Ni substituting for Zn (Ni_{Zn}) in Cs2Zn3S4 (Ibam, no. 72) was studied in an ML model of the study of a defect (r2SCAN, against HSE06's band edges, with one trapped carrier's self-interaction removed) (remark: further charges may be stable), where its ΔHf of the defect at EF = E_VBM + Eg/2 in its most favorable growth limit equals 0.32 eV.